Every entry in this file is a machine-learned estimate of what the listed functional would return, not a calculated or measured result. Some random noise has been added.

Entry for Ru substituting for Ge and Na occupying one Ge site on neighbouring sites in germanium: surrogate HSE06 pair binding energy (neutral charge states, negative if unbound) = 1.7 eV.
Property: sequential binding energy (energy with which the preformed neutral cluster holds one further neutral interstitial); system: Si (Fd-3m) containing an extra Zn atom between lattice sites attached to a monovacancy with three P substituted in its first shell; surrogate HSE06 value: 4.8 eV.
With surrogate HSE06, the complex binding energy (sum of the two neutral formation energies minus that of the neutral pair) for substitutional Pd on the Ge site as a nearest neighbour of one Li atom in place of a host Ge atom in SiGe (F-43m) is 0.6 eV.
[surrogate HSE06] The defect-pair binding energy (all species neutral, positive for attraction) for the nearest-neighbour configuration of Hf at an interstitial site and an extra Hf atom between lattice sites in germanium is 1.79 eV.
If you need the interstitial-to-cluster binding energy for the defect in silicon made by adding the Fe interstitial to a cluster of one Bi substituted next to a vacancy (remark: all defects neutral), surrogate HSE06 gives 2.74 eV.
The short answer is that the surrogate HSE06 pair dissociation energy (energy needed to split the neutral pair into isolated neutral defects) for Mg on the Si sublattice next to substitutional Sc in silicon is 2.1 eV.
When a single Fe interstitial added to the dopant-decorated vacancy Ga4V in silicon is treated with surrogate HSE06, the capture energy (drop in energy on adding one neutral interstitial to the neutral cluster) is 1.8 eV.
As for an interstitial C atom held at a vacancy with one Zn on neighbouring lattice sites in silicon (remark: all defects neutral), the incremental interstitial binding energy with surrogate HSE06 comes out at about 5.7 eV.
